A fitted model's guesses

Q: What does ML-DFT (r2SCAN) give for AgScZn$_{2}$ [R-3m] (remark: probably metallic, and in good metals electrons carry most of the heat)?
A: The lower limit of lattice thermal conductivity is 0.751 W m-1 K-1.

Q: What does ML-DFT (r2SCAN) give for Ca6Se5S [Fddd]?
A: The lower limit of lattice thermal conductivity is 0.757 W m-1 K-1.

Task: estimate the ML-DFT (r2SCAN) result for Ge$_{3}$InPb$_{2}$ [P4/mmm] (remark: probably metallic, and in good metals electrons carry most of the heat).
Answer: lower limit of lattice thermal conductivity 0.353 W m-1 K-1

Q: What does ML-r2SCAN+rVV10 give for Ge$_{2}$IrS$_{6}$ [C2/m] (remark: probably metallic, and in good metals electrons carry most of the heat)?
A: The lower limit of lattice thermal conductivity is 0.618 W m-1 K-1.

Task: estimate the ML-DFT (r2SCAN) result for Hf$_{2}$SnZn$_{2}$ [Cmmm] (remark: probably metallic, and in good metals electrons carry most of the heat).
Answer: lower limit of lattice thermal conductivity 0.734 W m-1 K-1

Q: What does ML-DFT (r2SCAN) give for V4FeRh4 [I4/mmm] (remark: probably metallic, and in good metals electrons carry most of the heat)?
A: The lower limit of lattice thermal conductivity is 1.20 W m-1 K-1.

Task: estimate the ML-DFT (r2SCAN) result for AlIn$_{2}$MgSr [P4mm] (remark: probably metallic, and in good metals electrons carry most of the heat).
Answer: lower limit of lattice thermal conductivity 0.578 W m-1 K-1

Task: estimate the ML-DFT (r2SCAN) result for Mn$_{2}$NbZr [I4/mmm] (remark: probably metallic, and in good metals electrons carry most of the heat).
Answer: lower limit of lattice thermal conductivity 0.84 W m-1 K-1